These calculated values have been blurred a little, so none is exact

With approximate HSE06, we obtain for S on C's site next to interstitial O in 4H-SiC (remark: S_C–O_i(+2) is lower with its parts further apart) a binding energy (positive if they attract) (Fermi level at the valence band's top) of -0.14 eV.
Calculations on Al occupying one Hf site adjacent to one Y atom in place of a host Zr atom in HfZrO4 (space group Pc) (an ordered alloy) with approximate HSE06 (remark: the host may rearrange around Al_Hf–Y_Zr(0); the host may rearrange around Al_Hf(+1); the host may rearrange around Y_Zr(+1)) yield a binding energy (positive if they attract) (Fermi level at the host's own trapped hole's level) of 0.87 eV.
Calculations on the first-neighbour pair formed by F substituting for O and the F-on-O substitution in hafnon, HfSiO4 with approximate HSE06 yield a pair binding energy for a Fermi level at mid-gap of -0.06 eV.
Calculations on the H_i defect and C on the B sublattice on neighbouring sites in bulk hexagonal BN with approximate HSE06 yield a neutral-state association energy of 4.17 eV.